Properties predicted by machine learning for known or invented materials.

Formula  Space group  Functional  Predicted band gap [eV]
Cs3TlNi4Ga4Se12  P4cc  ML-HSE  2.2
monoclinic AlPSe₂S₂  C2, No. 5  ML-HSE  2.7
orthorhombic C₅H₈N₂S  Cmcm, No. 63  ML-HSE  3.9
monoclinic YCu₂Te₃  C2/m, No. 12  ML-HSE  0.0